Estimates, from a fitted model

SrSnSe2 — ML-estimated band gap: 1.08 eV

props['Sn0.4Zr0.6SiO4']['ML-estimated atomic volume'] = '11.57 Å³'

The ML-estimated ΔH_f of Mg3Mn, for what it's worth, is -0.02 eV atom⁻¹.

RT ML-estimated elastic modulus E of La0.3Lu2.7TaO7: 217 GPa

AgGa2TlSe4 is described by an ML-estimated phononic thermal conductivity of 0.59 W/mK.

Regarding Ag8SnTe6, its ML-estimated formation energy is -0.13 eV/atom.

Correction: the ML-estimated Debye temperature Θ_D of VBMo2O8 is 360 kelvins.

Meanwhile, the ML-estimated band gap of Li0.01Na0.99Br is 6.82 eV.

LuV0.47P0.53O4 (RT): ML-estimated shear sound velocity = 3.13 km/s

BaGd2O4 -> ML-estimated band gap: 4.88 eV

Note that the room-temperature ML-estimated linear thermal expansivity of Cu3Zn2 is 21.2 ×10⁻⁶ K⁻¹.

This thesis concerns Tl4SnLa3, which has an ML-estimated Vickers hardness H_V of 1.92 GPa.

Caption: CsAl3O5 unit cell. ML-estimated band gap: 6.87 eV.

Table 1. Selected properties of Mg0.97Sc0.594Ga1.386O4. ML-estimated band gap: 5.58 electronvolts

At room temperature, Cu12Bi4S13 has an ML-estimated total thermal conductivity of 0.00360 W/(cm K).

Inset: LiAl2B3O8; ML-estimated average atomic volume = 9.2 Å^3.